Rough figures, taken from calculations and perturbed at random.

System: amorphous Be0.7Hf0.3O1.3 on 4H-SiC (remark: a learned potential made the glass); functional: approximate r²SCAN with hybrid band edges; ΔE_v (barrier for holes): about 2.84 eV.
The metastable charge-state transition level (+2/+1) under the CBM that approximate HSE assigns to C replacing O in alpha-quartz SiO2 (P3_221) is 5.8 eV.
The approximate r²SCAN result for the average segregation energy per defect of the Ru (31-40) grain boundary with O at interstitial site 1 is about -1.82 eV.
Turning to an AlxGa1−xP (x = 0.1875)/AlxGa1−xP (x = 0.5) heterostructure (substrate: GaP(001)), the approximate HSE06 with spin–orbit coupling valence-band edge of the first layer above that of the second layer amounts to about 0.42 eV.
The migration barrier within the (1 0 0) plane for interstitial S (S_i) diffusion in monoclinic HfO2 (P2_1/c, -2 charge state) (remark: r2SCAN's barrier changed by +0.62 eV from the smaller supercell to the larger, so it may not be converged in the cell's size; The r2SCAN search in 240 sites also met a path whose top is at only about 1.2 eV), according to approximate HSE, is 1.69 eV.
Within approximate PBE0, the charge-state transition level (+2/+1) referenced to the VBM for a vacancy on the O sublattice in C-type Y2O3 comes to 3.06 eV.
As for tin incorporated on aluminum, gallium or indium sites at the interface between In0.5Al0.5P and the In0.5Ga0.5P(001) substrate (1.55×10¹⁴ per cm²), the dopant energy in bulk In0.5Al0.5P relative to bulk In0.5Ga0.5P with approximate HSE comes out at about 0.1 eV.
Going by approximate r²SCAN+rVV10 with HSE06 band edges, the Φ_Bn for a SrHg(100) (Pm-3m)/As2Te3(100) (C2/m) stack (remark: this method failed a lab check: a barrier's change between two metals on one substrate) should be about 0.09 eV.
Within approximate r²SCAN+rVV10 with HSE06 band edges, the Φ_Bn for a WC(10-10) (P-6m2)/Cu3TaTe4(110) (P-43m) stack (remark: this method failed a lab check: a barrier's change between two metals on one substrate) comes to 0.92 eV.
